# A fitted model's guesses for materials that may not exist

We ran ML-r2SCAN meta-GGA on tetragonal Ca4Mg3Ga (P4/mmm) and found that its plasma frequency is 4.86 eV.
When cubic PrZn2 (Fd-3m) is calculated with ML-r2SCAN meta-GGA, the plasma frequency is 4.25 eV.